According to ML-r²SCAN, CaNdCuSe3 (Cmcm) has a total (electronic + ionic) dielectric constant of 16.6. At the ML-r2SCAN+rVV10 and HSE06 level, In2Cr3F8 (P-1) shows a total (electronic + ionic) dielectric constant of 7.9. At the ML-r²SCAN level, Cs2KB6O10Br (Cm) shows a total (electronic + ionic) dielectric constant of 5.63. At the ML-r²SCAN level, Al7Si2P7 (R3m) shows a total (electronic + ionic) dielectric constant of 10.3. According to ML-r²SCAN, Zr3MoN6 (Cmc2_1) has a total (electronic + ionic) dielectric constant of 25.1. According to ML-r²SCAN, SiAg2BP3 (Pc) has a total (electronic + ionic) dielectric constant of 14.6. At the ML-r2SCAN+U and HSE06 level, Cr4O5F2 (P1) shows a total (electronic + ionic) dielectric constant of 8.7. According to ML-r²SCAN, Y2Te2RuO9 (Imm2) has a total (electronic + ionic) dielectric constant of 19.1. At the ML-r²SCAN level, Sc3FeO6 (Cmc21) shows a total (electronic + ionic) dielectric constant of 19.2. According to ML-r2SCAN+U+rVV10 and HSE06, Mn3In3NiSn2F21 (Cm) has a total (electronic + ionic) dielectric constant of 11.2. According to ML-r²SCAN, CsZr3O(PO4)(P2O7)2 (Cm) has a total (electronic + ionic) dielectric constant of 8.5. At the ML-r2SCAN, with HSE06's ε∞ level, KLaCrVO6 (Pc) shows a total (electronic + ionic) dielectric constant of 35.5. According to ML-r2SCAN0, K3Th6V11Cu3O44 (Cmce) has a total (electronic + ionic) dielectric constant of 11.1. At the ML-r2SCAN+U and HSE06 level, CoMn2O5 (R32) shows a total (electronic + ionic) dielectric constant of 13.8. At the ML-r²SCAN level, Sr3As3N7 (P2/c) shows a total (electronic + ionic) dielectric constant of 15.7. At the ML-r²SCAN level, Sr3SiO4S (Pnma) shows a total (electronic + ionic) dielectric constant of 13.0. At the ML-PBEsol+U level, PdSb2O6 (P-31m) shows a total (electronic + ionic) dielectric constant of 11.0. According to ML-r²SCAN, BaZnSe2 (Pnma) has a total (electronic + ionic) dielectric constant of 15.6. At the ML-r2SCAN+U, with HSE06's ε∞ level, MgFeF5 (C2/c) shows a total (electronic + ionic) dielectric constant of 7.4. At the ML-HSE06 level, BaLa6O4(PO4)4 (P-1) shows a total (electronic + ionic) dielectric constant of 15.8. According to ML-r²SCAN, Ca3TeO6 (P2_1/c) has a total (electronic + ionic) dielectric constant of 14.0. According to ML-r2SCAN, with HSE06's ε∞, InO (Pmmn) has a total (electronic + ionic) dielectric constant of 10.2. At the ML-r2SCANh level, GeSnO3 (R3m) shows a total (electronic + ionic) dielectric constant of 13.4. According to ML-r2SCAN and r2SCAN+rVV10, Sr4Al7Te2O2F21 (P21/c) has a total (electronic + ionic) dielectric constant of 8.5.